Approximate values from a learned model for materials that may not exist (not calculations):

With ML-r2SCAN, we obtain for Al$_2$O$_3$ with a Pt$_3$Mo metal gate (remark: a learned potential made the glass) a W$_{sep}$ (unrelaxed) of 1.6 J m⁻².

Calculations on HfSiO$_4$ with a crystalline NbTaN$_2$ metal gate, with 4.5 O/nm² at the interface with ML-r2SCAN (remark: a learned potential made the glass) yield a W$_{sep}$ (unrelaxed) of 3.1 J m⁻².

With ML-r2SCAN, we obtain for HfO$_2$ with a Cr$_3$Ni metal gate (remark: a learned potential made the glass) a W$_{sep}$ (unrelaxed) of 2.8 J m⁻².

With ML-r2SCAN, we obtain for HfO$_2$ with a crystalline WTiC$_2$ metal gate, with 2 O/nm² at the interface (remark: a learned potential made the glass) a W$_{sep}$ (unrelaxed) of 3.1 J m⁻².

Calculations on Al$_2$O$_3$ with a Mg$_3$W metal gate with ML-r2SCAN (remark: a learned potential made the glass) yield a W$_{sep}$ (unrelaxed) of 1.7 J m⁻².

With ML-r2SCAN, we obtain for HfO$_2$ with a Ti$_3$Ta metal gate (remark: a learned potential made the glass) a W$_{sep}$ (unrelaxed) of 4.0 J m⁻².

With ML-r2SCAN, we obtain for ZrO$_2$ with a crystalline Al$_3$Tc metal gate (remark: a learned potential made the glass) a W$_{sep}$ (unrelaxed) of 2.2 J m⁻².

Calculations on HfSiO$_4$ with a crystalline MoAlN$_2$ metal gate, with 7 O/nm² at the interface with ML-r2SCAN (remark: a learned potential made the glass) yield a W$_{sep}$ (unrelaxed) of 2.7 J m⁻².

With ML-r2SCAN, we obtain for crystalline IrZn on amorphous Al2O3 (remark: a learned potential made the glass) a W$_{sep}$ (unrelaxed) of 1.4 J m⁻².

Calculations on largely disordered BaRu on amorphous Al2O3 with ML-r2SCAN (remark: a learned potential made the glass) yield a W$_{sep}$ (unrelaxed) of 2.5 J m⁻².

Calculations on SiO$_2$ with a crystalline MoTi metal gate with ML-r2SCAN (remark: a learned potential made the glass) yield a W$_{sep}$ (unrelaxed) of 2.9 J m⁻².

Calculations on HfSiO$_4$ with a W$_3$Al metal gate with ML-r2SCAN (remark: a learned potential made the glass) yield a W$_{sep}$ (unrelaxed) of 1.5 J m⁻².

Calculations on ZrO$_2$ with a Hf$_3$Lu metal gate, with 4.5 O/nm² at the interface with ML-r2SCAN (remark: a learned potential made the glass) yield a W$_{sep}$ (unrelaxed) of 4.3 J m⁻².

With ML-r2SCAN, we obtain for HfO$_2$ with a crystalline MoZrC$_2$ metal gate, with 7 O/nm² at the interface (remark: a learned potential made the glass) a W$_{sep}$ (unrelaxed) of 2.8 J m⁻².

With ML-r2SCAN, we obtain for HfO$_2$ with an AuV metal gate, with 4.5 O/nm² at the interface (remark: a learned potential made the glass) a W$_{sep}$ (unrelaxed) of 2.9 J m⁻².

Calculations on ZrO$_2$ with a Co$_3$Ti metal gate with ML-r2SCAN (remark: a learned potential made the glass) yield a W$_{sep}$ (unrelaxed) of 3.0 J m⁻².